Estimates for ideal, clean interfaces

CuAlSe$_2$ (101) on TiS$_3$ (001) | ML-predicted r²SCAN+rVV10 | work of separation: 0.28 J/m²
Pd$_3$Te$_2$ (110) on La$_2$O$_2$Te (101) | ML-predicted r²SCAN+rVV10 (remark: this method failed a lab check: work of separation) | work of separation: 0.97 J/m²
Er$_2$O$_2$Se (0001) on trigonal Pr$_2$O$_3$ (0001) | ML-predicted r²SCAN+rVV10 | work of separation: 2.7 J/m²
I41/amd Mo2N(001) on P63/m Si3N4(11-20) | ML-predicted r²SCAN+rVV10 (remark: this method failed a lab check: work of separation) | work of separation: 2.32 J/m²
Co$_2$B (110) on TaO$_2$ (110) | ML-predicted r²SCAN+rVV10 | work of separation: 2.46 J/m²
Pnma CaZrO3(001) on Pnma SrZrO3(001) | ML-predicted r²SCAN+rVV10 | work of separation: 3.13 J/m²
BaHBr (001) on MgO (100) | ML-predicted r²SCAN+rVV10 | work of separation: 0.27 J/m²
PrH$_2$ (111) on IrO$_2$ (101) | ML-predicted r²SCAN+rVV10 | work of separation: 3.76 J/m²
Cu (110) on SrPd$_2$ (100) | ML-predicted r²SCAN+rVV10 | work of separation: 2.43 J/m²
P6222 NbSi2(10-11) on Cmcm HfTe5(010) | ML-predicted r²SCAN+rVV10 | work of separation: 1.02 J/m²
Ba$_3$SnO (111) on Ta$_2$B (101) | ML-predicted r²SCAN+rVV10 | work of separation: 2.34 J/m²
Pnnm In4Te3(010) on F-43m BP(110) | ML-predicted r²SCAN+rVV10 | work of separation: 0.73 J/m²
La$_2$O$_2$Se (0001) on MgO (100) | ML-predicted r²SCAN+rVV10 | work of separation: 0.64 J/m²
Cmcm Zr3AlN(001) on R-3m PtCoO2(0001) | ML-predicted r²SCAN+rVV10 | work of separation: 6.22 J/m²
SnSe (010) (Cmcm) on tetragonal PbTiO$_3$ (210) | ML-predicted r²SCAN+rVV10 | work of separation: 0.64 J/m²
Ga(010) on WB(112) (α-MoB structure) | ML-predicted r²SCAN+rVV10 (remark: this method has passed no lab check, and failed one on pairs that react) | work of separation: 2.5 J/m²
NiAl (110) deposited on TiO$_2$ (110) (brookite type) | ML-predicted r²SCAN+rVV10 (remark: this method failed a lab check: a work of adhesion's change between two substrates) | work of separation: 0.84 J/m²
Li (110) deposited on ζ-Fe2N-structured Mo$_2$C (101) | ML-predicted r²SCAN+rVV10 (remark: this method has passed no lab check, and failed one on pairs that react) | work of separation: 2.46 J/m²
Sn (110) on TmNiSb (110) | ML-predicted r²SCAN+rVV10 (remark: this method failed a lab check: work of separation) | work of separation: 1.8 J/m²
LaRu$_2$ (100) on Mg (0001) | ML-predicted r²SCAN+rVV10 | work of separation: 2.42 J/m²
P6/mmm LaGa2(0001) on Fm-3m DyH2(110) | ML-predicted r²SCAN+rVV10 | work of separation: 1.61 J/m²
CaF$_2$ (111) on GeSe (100) | ML-predicted r²SCAN+rVV10 | work of separation: 0.29 J/m²
Au (100) on PtF$_4$ (100) | ML-predicted r²SCAN+rVV10 (remark: this method failed a lab check: work of separation) | work of separation: 1.01 J/m²
Ni$_2$B (101) on TiB (101) | ML-predicted r²SCAN+rVV10 | work of separation: 4.52 J/m²